Learned estimates of DFT results for real and hypothetical materials (not first-principles results):

Q: What does ML-r2SCAN meta-GGA give for Nb2CGa (P6_3/mmc)?
A: The elastic constant (C12) is 106 GPa.

Task: estimate the ML-r2SCAN meta-GGA result for ZnSiO3 (Pbcn).
Answer: elastic constant (C12) 53 GPa

Q: What does ML-r2SCAN meta-GGA give for Co19Ge12 (C2)?
A: The elastic constant (C12) is 119 GPa.

Q: What does ML-r2SCAN meta-GGA give for TiAg4Pt5 (P4/mmm)?
A: The elastic constant (C12) is 111 GPa.

Task: estimate the ML-r²SCAN+rVV10 and r²SCAN result for Cd3Zn2SSe4 (Imm2).
Answer: elastic constant (C12) 34 GPa

Q: What does ML-r2SCAN meta-GGA give for SrFe3PtBe (P6/mmm)?
A: The elastic constant (C12) is 69 GPa.

Q: What does ML-r2SCAN meta-GGA give for PrSi2 (I41/amd)?
A: The elastic constant (C12) is 62 GPa.

Task: estimate the ML-r²SCAN+rVV10 result for La4Y2SbPd (P2/m).
Answer: elastic constant (C12) 31 GPa